Surrogate-model predictions for possibly hypothetical materials (not first-principles results).

formula & space group & case & method & remark & result \\
\hline
Cu2InAlS4 & I-4 & Al vacancy & ML-HSE06 hybrid DFT & further charges may be stable & transition level above valence band (0/-1) 0.58 eV \\
Na3NdP2(10-10) & P-3m1, #164 & - & an ML model of the study of adsorption in HSE06+D4 (starting from r2SCAN's structures) & - & adsorption energy of H by HSE06+D4 -0.02 eV \\
CZnSiS4 & Ama2, #40 & - & ML-r2SCAN+rVV10 & - & static dielectric constant 6.8 \\
melt-quenched amorphous Ge35Sb33Se32 & - & - & ML-r2SCAN+rVV10 & a learned potential made the glass & Young's modulus 33.7 GPa \\
C4H14Cl2N2OV & C2/c, #15 & - & ML-r2SCAN meta-GGA & - & electronic permittivity by r2SCAN 2.65 \\
YZr4N2 & R-3m, #166 & - & ML-r2SCAN meta-GGA & - & formation energy -1.11 eV per atom \\
Ag(111) on a CoSi(001) (FeSi structure) substrate & - & - & ML-r2SCAN+rVV10 & this method failed a lab check & work of separation 2.25 J/m² \\
C10H12N2O6S2 & P2_1/c, #14 & - & ML-r2SCAN+rVV10 & - & electron effective mass 4.9 electron masses \\
Ca5Al2Si3O14 & C2/c & - & ML-r2SCAN meta-GGA & - & static dielectric constant 15.2 \\
Hf2Sc2TiSiRh18 & P4/mmm, #123 & - & ML-r2SCAN meta-GGA & - & plasma frequency 5.12 eV \\
melt-quenched amorphous As31Ca11Se58 & - & - & ML-r2SCAN+rVV10 & a learned potential made the glass & formation energy -0.29 eV/atom \\
Zr3NbN4 & C2/m, #12 & - & ML-DFT (PBEsol) & - & bulk modulus 282 GPa \\
amorphous SiO2/HfO2 with an oxide layer of 75% B and 25% Ca & - & - & ML-r2SCAN meta-GGA & a learned potential made the glass; this method failed a lab check; the HfO2 is largely crystalline & threshold shift -0.463 V \\
GeAsSe & C2/m, #12 & Se-site N (NSe) & ML-r2SCAN+rVV10 with HSE06 band edges & further charges may be stable & transition level above valence band (0/-1) 0.33 eV \\
junction between β-(In0.125Ga0.875)2O3 and β-Al1.25In0.5Ga0.25O3 on a (−201) β-Ga2O3 substrate & - & - & an ML model of a dielectric-dependent hybrid + SOC & this method failed a lab check & hole barrier from the first layer into the second 0.05 eV \\
junction between AlGaSb (Al content 25%) and AlAsSb (Sb content 62.5%) on a (001) GaSb substrate & - & - & ML-HSE06 + SOC & this method failed a lab check & hole barrier from the first layer into the second 0.46 eV \\
trigonal SrZn2As2(0001)/β-Zr2N2S(0001) heterojunction, fit 2 & - & - & ML-r2SCAN+rVV10 with HSE06 band edges & - & valence offset (film less substrate) 1.23 eV \\
Zn4InScO7 & P3m1, #156 & neutral O vacancy defect (VO), O-rich growth conditions & ML-r2SCAN meta-GGA & - & formation energy 4.04 eV \\
CaTiTeO6 & P312, #149 & - & ML-r2SCAN meta-GGA & - & static dielectric constant 13.6 \\
HgGa2Se2O2 & C2, #5 & - & ML-r2SCAN meta-GGA & - & electronic permittivity 6.08 \\
tetragonal CuInSe2(101)/rhombohedral Ba2BiSbO6(10-11) junction & - & - & ML-r2SCAN+rVV10 & this method failed a lab check & work of separation 0.72 J/m² \\
MnRh2S4 & Fd-3m & - & ML-r2SCAN meta-GGA & - & bulk modulus 105 GPa \\
BaMg3(CO3)4 & R32, #155 & Ba-site La (LaBa), optimal growth conditions for forming the defect & ML-r2SCAN with HSE06 band edges & further charges may be stable & formation energy with Fermi level in mid gap 0.24 eV \\
Lu2Bi4Mo3O18(100) & C2/c, #15 & from the bulk band edges & ML-r2SCAN meta-GGA & - & ionization energy 6.99 eV \\
LaSc2S3(10-13) & P-3m1, #164 & - & ML-r2SCAN+rVV10 & - & surface energy 1.00 J/m² \\
junction between LaGa0.5Y0.5O3 and AgNbO3 on a (001) PrScO3 substrate & - & - & an ML model of a dielectric-dependent hybrid + SOC & this method failed a lab check & electron barrier from the first layer into the second -3.62 eV \\
CaZn4Se5(100) & P2_13, #198 & - & ML-r2SCAN meta-GGA & - & surface energy 0.41 J/m² \\
6H-SiC(0001)/Rh2Si interface & - & - & ML-r2SCAN meta-GGA & - & interface energy 1.39 J/m² \\
Mg3SrO4 & Pmn2_1, #31 & - & ML-r2SCAN meta-GGA & - & mean linear thermal expansion at 300 K 6.4 ppm/K \\
P2MoN4 & P21/m & - & ML-r2SCAN meta-GGA & - & predicted band gap 0.12 eV \\
junction between β-AlGaO3 and β-(Al0.75In0.25)2O3 on a (001) β-Al0.75In0.25GaO3 substrate & - & - & an ML model of a dielectric-dependent hybrid + SOC & this method failed a lab check & electron barrier from the first layer into the second -0.08 eV \\
body-centered cubic tantalum & - & dilute Ga impurity & ML-r2SCAN meta-GGA & - & heat of solution from its element -0.40 eV \\